| formula | space group | theory | refractive index along the c axis at 589 nm |
|---|---|---|---|
| ZnFrF₄ | C2/c | ML-r²SCAN shifted to the HSE06 gap | 2.30 |